YAuAl (space group P63/mmc) by ML-GGA-PBEsol -> states at Fermi level 0.566 per eV per atom
rubidium zinc palladium oxide (Rb2ZnPd2O6) (space group No. 12) by ML-HSE -> estimated band gap with spin-orbit coupling 3.06 eV